Ge1 Rh1 Te3 in #148, Ca_i defect, at the chemical potential limit most favorable to the defect by ML-r2SCAN+rVV10 with HSE06 band edges (remark: further charges may be stable) -> formation energy for EF in the middle of the band gap 2.20 eV
Al2 Cd8 Mg1 O17 Ta2 in #166, (10-14) surface by ML-r2SCAN -> surface energy 1.09 J/m²
B2 N1 Ti4 in #166 by ML-r2SCAN -> bulk modulus K 186 GPa
amorphous Ga29Se59Te12 by ML-r2SCAN (remark: a learned potential made the glass) -> static relative permittivity 14.0
Al9 Ga3 O19 Sr1 in #31, (110) surface, from the bulk band edges by ML-HSE06 -> VBM depth below vacuum 7.98 eV
O12 Sc5 Ta2 in #12 by ML-HSE06 -> electronic contribution to the dielectric constant 4.91
Rb2LiVO4 in P21 by ML-r2SCAN -> electron effective mass m* 11.7 m₀
Ag1 Mg2 Sn2 in #127 by ML-r2SCAN -> ωp 5.95 eV
amorphous SiO2/HfO2 gate stack with 75% In–25% Y oxide dipole layer by ML-r2SCAN (remark: a learned potential made the glass; this method failed a lab check; the HfO2 is largely crystalline) -> Vth change -0.210 V
chromium in hexagonal close-packed cobalt at 600 K by ML-r2SCAN -> free energy of grain boundary segregation -0.18 eV
Cu1 Ga1 Ni6 O9 Tl1 in #129, (100) surface by an ML model of the study of adsorption in HSE06+D4 (starting from r2SCAN's structures) -> HSE06-D4 Ead of O 2.31 eV
P63mc CdBr2(0001) [4H polytype]/Cmcm Ta3N5(001) interface by ML-r2SCAN+rVV10 with HSE06 band edges -> valence band lineup (CdBr2 measured from Ta3N5) -3.04 eV
crystalline AlRu on amorphous SiO2 by ML-r2SCAN (remark: a learned potential made the glass; this method failed a lab check) -> effective gate work function φm,eff 4.29 eV
1T-TaS2 contact to 1L PtS2 by ML-r2SCAN+rVV10 with HSE06 band edges (remark: this method failed a lab check) -> ΦBn 0.96 eV
F7 K3 Mg2 in #139 by ML-r2SCAN+U -> elastic shear modulus 33.7 GPa
Im-3m Nb(110)/P-3m1 La2O3(0001) by ML-r2SCAN+rVV10 (remark: this method failed a lab check) -> ideal work of separation 1.70 J/m²
Al3 Cu1 Sr1 in #107 by ML-PBEsol -> intrinsic resistivity at 300 K 10.2 μΩ cm
RuB2/Si(111) contact, with In segregated at the interface by ML-r2SCAN -> energy per unit interface area 1.12 J/m²
Pm-3m TbHg(110) on F-43m BN(110) by ML-r2SCAN+rVV10 with HSE06 band edges (remark: this method failed a lab check; 4f levels left out) -> ΦBn 2.62 eV
Ca4V13Ga13Pd10 in Pmmm by ML-r2SCAN -> formation energy -0.50 eV atom⁻¹
amorphous Si45B33Zr11Ge11 oxide by ML-r2SCAN with HSE06's shift (remark: a learned potential made the glass; this method failed a lab check) -> estimated E_Tauc 6.17 eV
a-Se60Ge19As13Al8 by ML-r2SCAN+D3 (remark: a learned potential made the glass) -> formation energy -0.25 eV atom⁻¹
LiFeAsO4 in Pnma by ML-r2SCAN+U and HSE06 -> static dielectric constant ε0 9.6
interface between crystalline Tl3TaN4 and ZrO2 by ML-r2SCAN (remark: a learned potential made the glass; this method failed a lab check) -> effective gate work function φm,eff 4.12 eV